Machine-learning estimates for materials that may not exist

When Ba2Co(OH)6 (space group P21/c) is calculated with ML-r²SCAN+U, the formation energy is -1.75 eV per atom.
We ran ML-r²SCAN+rVV10 on Au1 K1 Te3 Th1 (space group Immm) (temperature: 300) and found that its mean lattice thermal conductivity with one isotope of each element at 300 K by the Boltzmann equation in r2SCAN is 0.69 W/(m K).
When Hf5 O24 Tc2 Ti5 (space group P2_1) is calculated with ML-DFT (r2SCAN), the mean electron effective mass is 8.7 electron masses.
We ran ML-DFT (r2SCAN) on Na2KNp3O12 (space group R-3m) and found that its hole mass is 4.9 m_e.
When 1L-HfS2 supported on PdTe2 is calculated with ML-r²SCAN+rVV10 with HSE06 band edges (remark: this method failed a lab check), the electron barrier is 0.29 eV.
We ran ML-DFT (r2SCAN) on the (11-20) surface of CsPtTeO6 (space group P312) and found that its adsorption energy of H by r2SCAN is -2.24 eV.
We ran ML-DFT (r2SCAN) on Ba1 Cu1 F1 Sb1 (space group P4/nmm) and found that its shear modulus is 23.0 GPa.
When the (01-18) facet of Ca2 O8 Zr3 (space group R-3m) (from the bulk band edges) is calculated with ML-hybrid DFT (HSE06), the ionization potential is 7.10 eV.
We ran ML-DFT (r2SCAN) on a neutral N vacancy in La3 N4 Zr1 (space group Pm-3m) (N-rich growth conditions) and found that its formation energy is 3.28 eV.
We ran ML-r²SCAN+rVV10 on Ag2CdGeS4 (space group Pmn21) and found that its mean lattice thermal conductivity with one isotope of each element at 300 K by the Boltzmann equation in r2SCAN is 0.68 W/(m K).
We ran ML-DFT (r2SCAN) on Sc4CN3 (space group I4mm) and found that its estimated band gap is 0.00 eV.
We ran ML-hybrid DFT (HSE06) on the (11-1) facet of B2 Ca1 Mo1 O6 (space group C2/c) (from the bulk band edges) and found that its ionization potential is 6.02 eV.
We ran ML-r²SCAN+U on F5 Fe1 Rb2 (space group Pnma) (remark: without LO-TO splitting) and found that its highest zone-center phonon frequency is 555 cm⁻¹.
We ran ML-r²SCAN+rVV10 on the (110) facet of Ga2S3 (gallium(III) sulfide) (space group Cc) (from the bulk band edges) and found that its ionization potential is 6.28 eV.
When Bi6 Ca1 Y5 (space group C2/m) is calculated with ML-r²SCAN+rVV10, the formation energy is -1.11 eV per atom.
When Cd3 Cl8 Tl2 (space group C2/m) is calculated with ML-r²SCAN+rVV10, the formation energy is -1.36 eV per atom.